# Estimates from a network trained on simulations for possibly hypothetical materials

Calculations on tetragonal Y5AuZn2 (I4/mcm) with ML-r2SCAN yield an ε″ (interband, 1 eV) of 42.1.